formula, symmetry, system, method, result
titanium oxide Ti9O17, No. 2, -, ML-r2SCAN+U, net spin moment 0.002 μB/atom
Ba2AgZn4Ga3 intermetallic, No. 115, "neutral V(Zn) defect, in the zinc-rich limit", ML-r²SCAN, unrelaxed defect formation energy 0.90 eV
TiMnGa intermetallic, No. 194, -, ML-r²SCAN, reflectivity (633 nm) 53.7 %
Tl3ZnRhO6, R-3c, -, ML-HSE, optical index n 2.89
Y24FeCu3Te8, Cmc21, -, ML-r2SCAN+rVV10, minimum plasma frequency 0.89 eV
HgAu2Se2, C2/m, -, ML-HSE, predicted E_gap with SO coupling 1.74 eV
Mg3Ge3V2O12, No. 146, -, ML-r2SCAN+U+rVV10, predicted hydrostatic deformation potential of the gap (dE_g/dlnV) 0.32 eV
Ti3MoIr12 intermetallic, No. 123, -, ML-r²SCAN, solar absorptance of an opaque sample 35.8 %
Sc(0001) on LaAlO3(10−10) (rhombohedral perovskite structure), -, -, ML-r2SCAN+rVV10, separation between the metal and substrate slabs 1.16 angstrom
interface of Ge with SiSn (3.125% Sn) (substrate: MgS0.9375Te0.0625(110)), -, -, ML-HSE06 with spin–orbit coupling, predicted Eg(second layer) 0.74 eV
La4Ni2ZnMoO12, No. 12, -, ML-r²SCAN, energy separation to the next conduction band of the same spin 0.03 eV
ZnCo2Sn2, P4/mbm, -, ML-r²SCAN, width of the hyperbolic region 0.000 eV